Estimates, from a fitted model

Columns: ML-estimated lattice parameter a [Å]; ML-estimated modulus of elasticity [GPa]; ML-estimated average atomic volume [Å³]; ML-estimated bulk modulus [gigapascals]; ML-estimated Debye temperature [kelvins]
Au0.37Co0.63 (#225) = 3.820 146 13.49 165 271
Lu2Si (#140) = 6.89 125 23.1 80 267
MoSe1.7Te0.3168P0.0032 (#194) = 3.320 80 21.0 46.6 245
K2Zr2S9 (#146) = 8.19 37.3 24.7 26.4 244
ZnSi2Pd2 (#139) = 4.414 140 14.70 142 322
Co0.55Zn0.45O (#225) = 3.937 167 9.94 178 475
TcH24C8Cl2F6 (#148) = 9.77 13.3 10.06 9.5 257
La3Mg2Sb3O14 (R-3m) = 7.06 197 12.83 150 484
Si2Ru (#139) = 3.912 280 13.72 201 601
AlInO4Zn (R-3m) = 3.392 204 11.17 181 532
LiSr2HC3 (#127) = 7.25 80 14.53 53 376
Y4AuCd (#216) = 11.70 73 27.3 61 212
LiAlCu2 (Fm-3m) = 5.906 110 12.79 90 364
Ca0.188Mn0.752Sn0.85Bi1.99Te5 (#164) = 4.393 46.8 31.7 35.1 157
VMnSeF (P4/nmm) = 3.786 81 15.82 70 276
Ti0.54V0.46S (#194) = 3.455 187 14.65 118 485